Formula  Theory  Remark  ΔE_v (first layer relative to the second layer) [eV]
In₀.₆₂₅Ga₀.₃₇₅As/Zn₀.₆₂₅Mg₀.₃₇₅Se heterostructure on a (001) InAs substrate  ML-HSE06 + spin-orbit coupling  this method failed a lab check  1.01
In₀.₁₂₅Ga₀.₈₇₅As₀.₅₆₂₅P₀.₄₃₇₅/In₀.₁₂₅Ga₀.₈₇₅As₀.₈₁₂₅Sb₀.₁₈₇₅ heterostructure on a (001) GaSb substrate  ML-HSE06 + spin-orbit coupling  this method failed a lab check  -0.15
InAs0.4375P0.5625/Al0.75Ga0.25As0.1875Sb0.8125 on InP(001)  ML-HSE06 + spin-orbit coupling  this method failed a lab check  -0.58
In0.125Al0.875P/Al0.3125Ga0.6875P on GaP(001)  ML-HSE06 + spin-orbit coupling  this method failed a lab check  -0.24
ZnO/Mg₀.₁₂₅Cd₀.₁₂₅Zn₀.₇₅O heterostructure on a (101̄0) In₀.₃₁₂₅Al₀.₆₈₇₅N substrate  ML-HSE06 + spin-orbit coupling  this method failed a lab check  0.04
Al₀.₁₈₇₅Ga₀.₈₁₂₅As/GaP heterostructure on a (001) GaAs substrate  ML-HSE06 + spin-orbit coupling  this method failed a lab check  0.17
InAs/In0.125Al0.6875Ga0.1875Sb on In0.875Al0.125As(001)  ML-HSE06 + spin-orbit coupling  this method failed a lab check  -0.44
ZnTe/Al₀.₃₇₅Ga₀.₆₂₅Sb heterostructure on a (001) GaSb substrate  ML-HSE06 + spin-orbit coupling  this method failed a lab check  -0.59